Compound & Symmetry & Method & Plasma frequency ω_p [eV] \\
\hline
hexagonal Pd2Ni12Si7 & P-6 & ML-DFT-r2SCAN & 3.02 \\
DyIrSi & P1 & ML-DFT-r2SCAN & 1.86 \\